Properties predicted by machine learning for real and hypothetical materials:

monoclinic FeSrBaS₄ (space group P2₁/m, No. 11) was studied in ML-r2SCAN+U+rVV10 and HSE06, where its refractive index anisotropy (Δn) equals 0.496.
tetragonal LaZnSbPb₃SO (space group P4mm, No. 99) was studied in ML-r2SCAN+rVV10, where its equivalent Debye temperature for the first phonon frequency moment equals 248 K.
Within ML-r2SCAN+U, tetragonal SnGeVO₆ (space group P4₂nm, No. 102) (for T = 300 K) is found to have a median phonon MFP for thermal transport of 61 nm.
Within ML-r2SCAN+rVV10 with HSE06 band edges, half-Heusler TmNiSb(110) on a monoclinic Cu₂GeSe₃(010) substrate (remark: 4f levels left out) is found to have a conduction band lineup (film measured from the substrate) of 0.14 eV.
Within ML-r²SCAN, tetragonal Ag₂Pd₅Sc (space group I4/mmm, No. 139) is found to have an interband imaginary permittivity ε″ at 0.5 eV of 53.
Within ML-r²SCAN, orthorhombic ZnNi₄In₃ (space group Pmmm, No. 47) is found to have a minimum principal-axis bare plasma energy ħω_p,min of 5.62 eV.
Within ML-r2SCAN+rVV10, orthorhombic ThCuRbTeS₂ (space group Cmcm, No. 63) is found to have a cohesion energy calculated with SO coupling of 4.71 eV per atom.
Within ML-r2SCAN+rVV10, amorphous Ge₅Te₅₈Se₃₇ (remark: a learned potential made the glass) is found to have an average coordination number Z of 2.3.
monoclinic C₁₅H₁₃Sb (space group Cc, No. 9) was studied in ML-r2SCAN+rVV10, where its B equals 10 GPa.
hexagonal PtCo₄Fe (space group P6/mmm, No. 191) was studied in ML-r²SCAN, where its spin polarisation P(EF) equals -63 %.
Within ML-r²SCAN, trigonal Nd₂La₅O₇ (space group P-3, No. 147) is found to have a mean sound velocity vm of 3.14 km s⁻¹.
Within ML-r2SCAN+U, Ra3Co2Te7 (space group I4/mmm) is found to have an elastic anisotropy index Aᵁ of 0.37.
BiPO4 (space group P21/m) was studied in ML-r²SCAN, where its hole effective mass including the polaron correction equals 3.67 m0.
Within ML-r²SCAN, hexagonal AlTi₆O₂ (space group P-62m, No. 189) is found to have a cohesion energy calculated with SO coupling of 5.54 eV per atom.
TaPt2Pd8 (space group Immm) was studied in ML-r²SCAN, where its C66 equals 96.9 GPa.
Within ML-r2SCAN+rVV10, TiAl(101) on WB(110) (α-MoB structure) is found to have an interfacial distance of 1.69 angstrom.
Within ML-r²SCAN, cubic RuGa₃In₃ZnEr₄ (space group F-43m, No. 216) is found to have a largest phonon DOS gap of 8 cm-1.
monoclinic Sn₄Pd₂Ni (space group C2/m, No. 12) was studied in ML-r²SCAN, where its DOS at the Fermi level equals 0.374 per eV per atom.
cubic ZrO₂(110) on a cubic InSb(110) substrate was studied in ML-r2SCAN+rVV10 with HSE06 band edges, where its conduction band lineup (film measured from the substrate) equals 1.55 eV.
monoclinic PaNa₂F₇ (space group C2/c, No. 15) was studied in ML-r²SCAN, where its maximum phonon frequency equals 577 cm-1.
Within ML-r²SCAN, trigonal Ti₂NdGe₂ (space group P-3m1, No. 164) is found to have a lateral contraction ratio ν of 0.242.
TaHg (space group Pbcm) was studied in ML-r²SCAN, where its magnetic moment per atom equals 0.000 Bohr magnetons per atom.
Ca4P6N12Se (space group I-43m) (at 300 K) was studied in ML-r²SCAN, where its wavenumber below which vibrational modes carry 50% of the heat current equals 117 cm-1.
tetragonal IrLi₃C (space group P4/nmm, No. 129) was studied in ML-r²SCAN, where its Young's modulus of elasticity equals 97 GPa.
Na2Th3Te6 (space group C2/m) was studied in ML-r²SCAN, where its DOS at the Fermi level equals 0.462 per eV per atom.
cubic ordered Mg₀.₂₅Zn₀.₇₅S (space group P-43m, No. 215) was studied in ML-DD-r2SCANH with spin-orbit coupling, where its energy by which the lowest direct gap exceeds the band gap with the DD-r2SCANH functional equals 0.000 eV.
Within ML-r²SCAN, trigonal W₃V₈Sc (space group P3m1, No. 156) is found to have a lowest plasmon energy of 15.1 eV.
Within ML-r²SCAN, rhombohedral ZnHgSeS (space group R3m, No. 160) is found to have an electron-polaron mass m_pol of 0.079 m0.
YPdSn4 (space group Cmcm) was studied in ML-r²SCAN, where its figure of merit ρ0λ equals 18.5 ×10⁻¹⁶ Ω m².
rhombohedral Al₂MgSe₂S₂ (space group R-3m, No. 166) was studied in ML-r2SCAN+rVV10 and r2SCAN, where its αh equals 2.64.
Within ML-r2SCAN+rVV10, orthorhombic BiCd₂SbS₅ (space group Cmc2₁, No. 36) is found to have a ΔHf (incl. SOC) of -0.43 eV per atom.
Within ML-r2SCAN+rVV10, hexagonal HfB₂(10-11) on top of hexagonal Nb₃S₄(10-10) is found to have a shortest nearest-neighbour distance across the interface of 2.19 angstrom.